{"compound": "NiMn₃Mo₄", "space_group": "Pmmm", "method": "ML-r²SCAN", "reflectance at 550 nm [%]": 60}
{"compound": "Ti₂Ta₈Sc₃C₈", "space_group": "C2", "method": "ML-r²SCAN", "reflectance at 550 nm [%]": 46}
{"compound": "MnSiPdGa", "space_group": "F-43m", "method": "ML-r²SCAN", "reflectance at 550 nm [%]": 50}
{"compound": "Rh₂SrGe₄", "space_group": "P4/mmm", "method": "ML-r²SCAN", "reflectance at 550 nm [%]": 53}
{"compound": "Pd₆Ag₂Cu₃GaMg₁₆", "space_group": "R-3m", "method": "ML-r²SCAN", "reflectance at 550 nm [%]": 72}
{"compound": "Ga₃Ni₄HfCa₂", "space_group": "P-4m2", "method": "ML-r²SCAN", "reflectance at 550 nm [%]": 55}
{"compound": "Zn₂Ni₅N", "space_group": "I4/mmm", "method": "ML-r²SCAN", "reflectance at 550 nm [%]": 50}
{"compound": "Ni₁₆Al₃Sc₃GeSb", "space_group": "C2/m", "method": "ML-r²SCAN", "reflectance at 550 nm [%]": 59}
{"compound": "Ba3SrSn2", "space_group": "Ibam", "method": "ML-r²SCAN", "reflectance at 550 nm [%]": 46}
{"compound": "Ti20Ir6Rh3N4", "space_group": "Cm", "method": "ML-r²SCAN", "reflectance at 550 nm [%]": 51}
{"compound": "Pt₄MgLa", "space_group": "F-43m", "method": "ML-r²SCAN", "reflectance at 550 nm [%]": 53}
{"compound": "In₃Ru₂Y₂", "space_group": "C2/m", "method": "ML-r²SCAN", "reflectance at 550 nm [%]": 49}